monoclinic lithium nickel vanadate in C2/c, monoclinic was studied in ML-r2SCAN+U, where its enthalpy of formation equals -2.1 eV/atom.
Within ML-DFT-PBEsol, hexagonal Hf₃YN₄ in P6₃/mmc, hexagonal is found to have an enthalpy of formation of -1.9 eV/atom.